Neural-network predictions for known or invented materials.

Q: What does ML-r2SCAN+rVV10 give for amorphous Se75Ge20Ta5 (remark: a learned potential made the glass)?
A: The formation energy is -0.2 eV per atom.